Neural-network predictions for materials that may not exist

When ZnAs2Cl8 in C2/c is calculated with ML-r²SCAN+rVV10, the average volume per atom is 26.4 A^3/atom.
When hexagonal CrNbSc21Ge6Te11 in P-6m2 is calculated with ML-DFT-r2SCAN, the average volume per atom is 22.8 A^3/atom.